Estimated by a model fitted to DFT

| Formula | Method | Remark | Work of separation [J/m²] |
|---|---|---|---|
| hexagonal Ru(0001)/hexagonal Be(0001) stack | surrogate r2SCAN+rVV10 | - | 4.81 |
| TiO2(112) [I4_1/amd]/cubic BaO(100) stack | surrogate r2SCAN+rVV10 | - | 0.67 |
| tetragonal ZrH2(112)/L12 Ni3Si(110) stack | surrogate r2SCAN+rVV10 | - | 4.21 |
| orthorhombic V3B4(112)/hexagonal CaAgAs(10-10) stack | surrogate r2SCAN+rVV10 | this method failed a lab check: work of separation | 2.58 |